Predictions of a model fitted to DFT for possibly hypothetical materials (not calculations).

ML-r2SCAN meta-GGA run on cubic Ca₄Pd₇As₆ (Im-3m) finished: compression modulus = 100 GPa
ML-r²SCAN+rVV10 with HSE06 band edges run on orthorhombic ordered AlAs₀.₂₅P₀.₇₅ (Amm2), missing P atom, under the most favorable growth conditions for the defect (remark: further charges may be stable) finished: formation energy with the Fermi level at midgap = 2.58 eV
ML-r²SCAN+rVV10 run on tetragonal Ti₅B₂Se (I4/mcm), Se and Ti on each other's sites, charge: 0 finished: antisite pair formation energy (nearby sites) = 3.84 eV
ML-r²SCAN with HSE06 band edges run on MoAl₅ contact on InGaP₂(110) (remark: this method failed a lab check) finished: electron barrier height = 0.72 eV
ML-G0W0 with spin-orbit coupling run on triclinic TiBe₁₂Zn₃Se₁₇S (P1) finished: estimated E_gap = 2.15 eV
ML-HSE06 hybrid DFT run on orthorhombic Mg₂AsN₃ (Cmc2₁), (010)-oriented surface, from the bulk band edges finished: ionization potential = 5.93 eV
ML-r²SCAN+rVV10 run on LiY3Ag3BiTe8 (R-3m), neutral Y vacancy, Y-rich finished: formation enthalpy = 5.92 eV
ML-r²SCAN with hybrid band edges run on amorphous Ti0.8Sc0.2O1.9 on GaN (remark: a learned potential made the glass; this method failed a lab check) finished: electron injection barrier = 0.74 eV
ML-r2SCAN meta-GGA run on orthorhombic Pd₃Al₄P₄ (Ibam) finished: estimated E_gap = 0.00 eV
ML-r²SCAN+rVV10 run on bilayer LiOH (remark: this method failed a lab check) finished: interfacial work of separation = 0.307 J/m2
ML-r²SCAN, quasi-harmonic to first order run on half-Heusler TiFeSb finished: average linear CTE at 300 K (r2SCAN) = 10.0 10⁻⁶/K
an ML model of the study of adsorption in HSE06+D4 (starting from r²SCAN+rVV10's structures) run on triclinic HfSn₈Si₃Se₂₄ (P1), (100)-oriented surface finished: ΔE_ads(CO) at the HSE06-D4 level = -0.45 eV